ML-r2SCAN predicts that La3Nb4Fe2Sn3 (R-3m) has a formation energy of -0.3 eV atom⁻¹. ML-GW (G0W0@r2SCAN) predicts that HfGaP3Se2S10 (P21/c) has an estimated energy gap of 3.3 eV. ML-HSE06 predicts that BaH2 (R3c) has a high-frequency relative permittivity of 3.8. ML-r2SCAN+rVV10 predicts that the YInBi2 (100) surface (P21/m) has a surface formation energy of 0.7 J m⁻².